Within ML-r2SCAN+rVV10, orthorhombic Sr₆AsP₂ (No. 58) is found to have a cohesive energy of the solid of 3.45 eV atom⁻¹.
K2Rb3Ga3H11 (C2/c) was studied in ML-r2SCAN, where its cohesive energy of the solid equals 2.34 eV atom⁻¹.
tetragonal Ir₄Co₁₀Ga₁₁In₃Ba₆ (No. 111) was studied in ML-r2SCAN, where its cohesive energy of the solid equals 4.00 eV atom⁻¹.
Ba3OS2 (P2221) was studied in ML-r2SCAN, where its cohesive energy of the solid equals 4.91 eV atom⁻¹.
Within ML-r2SCAN, hexagonal La₆PtCBi (No. 174) is found to have a cohesive energy of the solid of 5.00 eV atom⁻¹.
Within ML-r2SCAN+rVV10, hexagonal Zn₃Ba₅ (No. 193) is found to have a cohesive energy of the solid of 2.04 eV atom⁻¹.
Mg4C7 (P21/c) was studied in ML-r2SCAN+rVV10, where its cohesive energy of the solid equals 5.48 eV atom⁻¹.
Ba3Au2Zn3 (P-6m2) was studied in ML-r2SCAN, where its cohesive energy of the solid equals 2.61 eV atom⁻¹.
Within ML-r2SCAN, Ba2ZnPd (R-3m) is found to have a cohesive energy of the solid of 2.83 eV atom⁻¹.
orthorhombic Sc₃SbF (No. 59) was studied in ML-r2SCAN, where its cohesive energy of the solid equals 4.75 eV atom⁻¹.
GeSe (C2) was studied in ML-r2SCAN+rVV10, where its cohesive energy of the solid equals 3.56 eV atom⁻¹.
Zn6Sn4Sb10Pd5 (C2/m) was studied in ML-r2SCAN+rVV10, where its cohesive energy of the solid equals 3.16 eV atom⁻¹.
cubic TaCu₃S₄ (No. 215) was studied in ML-r2SCAN+rVV10, where its cohesive energy of the solid equals 4.84 eV atom⁻¹.
Sr3Au2Ga4 (C2/m) was studied in ML-r2SCAN, where its cohesive energy of the solid equals 3.28 eV atom⁻¹.
tetragonal LiBaNaSiTe₄ (No. 82) was studied in ML-r2SCAN, where its cohesive energy of the solid equals 3.34 eV atom⁻¹.
Within ML-r2SCAN, orthorhombic SnZrBaGe (No. 38) is found to have a cohesive energy of the solid of 4.29 eV atom⁻¹.
tetragonal Ga₂MgSr₅ (No. 140) was studied in ML-r2SCAN, where its cohesive energy of the solid equals 2.28 eV atom⁻¹.
KRb6Li2Sb6 (P1) was studied in ML-r2SCAN+rVV10, where its cohesive energy of the solid equals 2.31 eV atom⁻¹.
hexagonal GaHf₄GeC₂ (No. 187) was studied in ML-r2SCAN, where its cohesive energy of the solid equals 6.83 eV atom⁻¹.
Within ML-r2SCAN, monoclinic Os₂Mo (No. 12) is found to have a cohesive energy of the solid of 7.26 eV atom⁻¹.
cubic Cu₆LuO₈ (No. 225) was studied in ML-r2SCAN, where its cohesive energy of the solid equals 4.58 eV atom⁻¹.
LaZn2Ni9 (R-3m) was studied in ML-r2SCAN, where its cohesive energy of the solid equals 4.19 eV atom⁻¹.
Within ML-r2SCAN, orthorhombic Ga₆Co₆Ca (No. 71) is found to have a cohesive energy of the solid of 3.88 eV atom⁻¹.
rhombohedral Zr₈P₄Se₃ (No. 166) was studied in ML-r2SCAN+rVV10, where its cohesive energy of the solid equals 6.13 eV atom⁻¹.
Within ML-r2SCAN+rVV10, tetragonal ScHf₃Si₄Te (No. 119) is found to have a cohesive energy of the solid of 5.95 eV atom⁻¹.
trigonal Rb₃H₂I (No. 164) was studied in ML-r2SCAN+rVV10, where its cohesive energy of the solid equals 2.13 eV atom⁻¹.
orthorhombic BiTi₆Hf (No. 38) was studied in ML-r2SCAN, where its cohesive energy of the solid equals 4.62 eV atom⁻¹.
orthorhombic Pd₂Hf (No. 38) was studied in ML-r2SCAN, where its cohesive energy of the solid equals 5.69 eV atom⁻¹.
Within ML-r2SCAN+rVV10, trigonal YNd₃Sb₄Te₈O₄ (No. 156) is found to have a cohesive energy of the solid of 4.64 eV atom⁻¹.
tetragonal Zn₂Nd₂Se₅ (No. 115) was studied in ML-r2SCAN+rVV10, where its cohesive energy of the solid equals 4.34 eV atom⁻¹.
ZnAlGeSb3 (P3m1) was studied in ML-r2SCAN+rVV10, where its cohesive energy of the solid equals 3.01 eV atom⁻¹.
Within ML-r2SCAN, monoclinic Ga₃GdO₆ (No. 14) is found to have a cohesive energy of the solid of 5.46 eV atom⁻¹.